Estimated by a model fitted to DFT

| Crystal | Method | Remark | Work of separation [J/m²] |
|---|---|---|---|
| rhombohedral AgScO2(01-12) covered by C40 NbGe2(10-10) | ML-r²SCAN+rVV10 | this method failed a lab check: work of separation | 1.83 |
| AgMg(110) bonded to Hf-terminated HfB2(0001) (aluminium diboride type) | ML-r²SCAN+rVV10 | this method has passed no lab check, and failed one on pairs that react | 3.01 |